Neural-network predictions for real and hypothetical materials:

[ML-r²SCAN+rVV10] a-GeBH (atomic ratio Ge:B:H = 24:58:18, mass density 1.892 g cm⁻³) (remark: a learned potential made the glass): formation energy = 0.23 eV/atom
[ML-r²SCAN] MgFeGe2 in Fm-3m, No. 225, neutral vacancy on the Ge sublattice, μ_Ge at the Ge-rich limit: formation energy = -0.47 eV
[ML-r²SCAN+U] (103)-oriented Ba3FeMoO7 surface in I4mm, No. 107, from the bulk band edges: ionization potential = 3.85 eV
[ML-r²SCAN+rVV10] La4MgZrMoO11 in C2/c, No. 15 (remark: without LO-TO splitting): highest zone-center phonon frequency = 722 cm⁻¹